Neural-network predictions for materials that may not exist

With ML-r2SCAN+U, we obtain for SrCrTeO₆ (space group C2, no. 5) a shear elastic modulus of 46.9 GPa. With ML-r2SCAN+rVV10, we obtain for K₃SF (space group Pm-3m, no. 221) an average electron effective mass of 0.39 m0. Calculations on the (100) face of bismuth manganese tantalum oxide (BiMnTaO₅) (space group P-1, no. 2) (from the bulk band edges) with ML-r2SCAN+U yield a valence band maximum below the vacuum level of 4.76 eV. Calculations on lithium bismuth sulfide (Li₇BiS₂) (space group I4₁/amd, no. 141) with ML-r²SCAN yield an ion-clamped dielectric constant (r²SCAN) of 5.83.